Estimates, from a fitted model

# ML-estimated lattice thermal conductivity [W/m·K]; ML-estimated highest phonon frequency [THz]
Sn0.07Sb2RuAs0.93 is 2.03, 7.88
Hf3Ni4Sb4 is 4.96, 7.02
NbCs3S4 is 0.61, 13.4
RuGe0.11Sb2Te0.89 is 1.31, 7.06
Hg3Sn3Mn2K6Te14 is 0.337, 6.44
Ga0.958Al0.0012In0.0382Se1.0026 is 8.3, 9.53
Ca6RhMo3 is 2.68, 7.96
BiTe0.5IO0.5 is 0.98, 12.3
tetragonal Nb4Pt0.14P0.08Ge0.92Sb2 (I4/mcm) is 3.68, 10.3
orthorhombic Na5GeP3 (Pnma) is 1.08, 10.9
Yb0.94Fe4Sb11.47Bi0.6 is 1.14, 7.64
Bi2Mg2La is 4.86, 6.99
KNd3Se2 is 2.88, 5.06
Cs3Al9Sb2P8 is 2.81, 14.3
Pr2Tl is 2.03, 3.62
RhAs2Te is 6.4, 8.15
Dy0.85Fe4Te10.8S1.2 is 1.59, 9.00
CaCu2P2 is 3.06, 10.6
Bi4Se2.57S0.43 is 0.61, 5.97
Ca9GaAl2Sb12Fe3 is 1.16, 9.13
IrFeZr is 7.3, 8.56
TiCuGeS4 is 1.97, 12.2
SrSb3 is 0.80, 4.95
Nb0.68Ni0.12CoSb is 3.57, 8.74
KCaMnZn2Sb3 is 1.02, 7.14
Cu0.01As0.4Bi1.6Se3 is 0.60, 6.29
Sr0.846Eu0.094Fe4Sb12.08 is 1.63, 7.38
AlTi2P is 21.3, 13.7
Nb0.816Ir0.034CuSb is 2.10, 7.82
Nb0.85Co0.99Ru0.01Sb is 4.28, 8.24
CuGa0.07Al0.93Te2 is 5.7, 9.60
Eu3AlSb3 is 1.11, 7.42